# A fitted model's guesses for possibly hypothetical materials (not first-principles results)

At the ML-DFT-r2SCAN level, C49-TiSi2 in contact with H-terminated diamond(110) shows an interfacial energy per unit area (γ_int) of 0.71 J m-2.